| crystal | method | remark | work of separation (WoS) [J m⁻²] |
|---|---|---|---|
| Sb2TeSe2(0001) (R3m) on silver indium selenide (110) (I-42d) | ML-r²SCAN+rVV10 | this method failed a lab check | 0.3 |
| lithium(100) (Im-3m) on tristrontium silicate (110) (P4/ncc) | ML-r²SCAN+rVV10 | this method failed a lab check | 1.0 |
| beryllium selenide (110) (F-43m) on barium germanate (001) (P212121) | ML-r²SCAN+rVV10 | this method failed a lab check | 0.8 |
| platinum(100) (Fm-3m) on thallium iodide (001) (Cmcm) | ML-r²SCAN+rVV10 | this method failed a lab check | 1.6 |
| Fm-3m YB12(100) on Pnma SrGd2O4(101) | ML-r²SCAN+rVV10 | this method failed a lab check | 1.9 |
| Ti2GaC(0001) (P63/mmc) on palladium diantimonide (111) (Pa-3) | ML-r²SCAN+rVV10 | this method failed a lab check | 3.6 |
| chromium monoboride (111) (Cmcm) on hafnium nitride (100) (Fm-3m) | ML-r²SCAN+rVV10 | this method failed a lab check | 3.3 |
| terbium arsenide (100) (Fm-3m) on indium phosphide (110) (F-43m) | ML-r²SCAN+rVV10 | this method failed a lab check | 0.7 |